Estimates, from a fitted model

Columns: ML-estimated band gap energy [electron volts]; ML-estimated average volume per atom [Å³ per atom]; ML-estimated bulk modulus [gigapascals]
Dy4Sc9Si3Ag3S27 2.1 20.3 76
KEuBr3 3.0 36.0 19
LaH2ClO5 6.7 12.29 47
Te2SI2 1.2 35.1 18
Y3KGeS7 2.8 21.9 58
La4ClI3O4 5.0 24.5 35
KCd3.94Mg0.06P3 1.1 24.3 44
Ba0.46Sr1.54ZnWO6 3.6 12.81 140
Na7C3S6BrO30 5.5 13.30 31
NaTlI2 2.9 37.2 14
Ca2SiTe2S2 2.1 27.0 41
Ag2S0.92Se0.08 1.1 19.32 59
Ba3Sn1.3Bi1.7Se8 1.2 30.4 40
NiPd0.03O0.97 3.7 9.13 190
AgMgInSe3 1.9 26.8 47
YAgS2 2.6 22.6 61
Na3TeClO4 4.0 16.09 38
EuPr2S8Sn2 1.5 23.1 63
TlAgS2 1.3 25.0 46
Sr2LaTaO6 4.6 14.90 130
Al0.8Mn0.2N 3.7 10.71 180
Bi9Te5.4As0.6O7.5 0.57 22.6 59
GdHoSiO5 6.4 12.86 130
CuGaS1.52O0.48 2.3 17.22 90
CsIn0.08Sb0.92Te2 0.64 40.6 16
Ba2CeRuO6 1.4 14.96 130
Na9GdAs4 0.9 25.3 30
Ni0.99Mn0.01S2 0.45 15.44 90
SrNiIrO6 0.45 13.23 90
TeH6B2I2 3.6 18.31 11
TbCe2FeW2O13 2.2 12.83 140
ZrFe2Cl10 2.4 25.7 14